CsSm0.95Ce0.05CdSe3 has an ML-estimated fundamental band gap of 2.25 eV.
The ML-estimated atomic volume of K₆TbNd₃O₉, for what it's worth, is 18.38 Å³.